Estimates, from a fitted model

The ML-estimated elastic stiffness constant C12 of Ca₉NaFeP₇O₂₈ (R3c, #161) is 53 GPa at ambient temperature. The ML-estimated elastic stiffness constant C12 of CrCuRh is 144 GPa at ambient temperature.